Surrogate-model predictions

{"formula": "Li (110) [Im-3m] on a Ru (10-11) [P6_3/mmc] substrate", "xc": "ML-estimated r²SCAN+rVV10", "work of interfacial separation [J/m2]": 2.72}
{"formula": "MgGeAs2 (001) [I-42d] on a CaS (100) [Fm-3m] substrate", "xc": "ML-estimated r²SCAN+rVV10", "work of interfacial separation [J/m2]": 0.73}
{"formula": "Ti9Se2 (010) [Pbam] on a TiS3 (001) [P2_1/m] substrate", "xc": "ML-estimated r²SCAN+rVV10", "remark": "this method failed a lab check: work of separation", "work of interfacial separation [J/m2]": 2.85}
{"formula": "P-421c Pd4Se(100) on P-4m2 AlInP2(100) [zincblende (110)]", "xc": "ML-estimated r²SCAN+rVV10", "remark": "this method failed a lab check: work of separation", "work of interfacial separation [J/m2]": 2.81}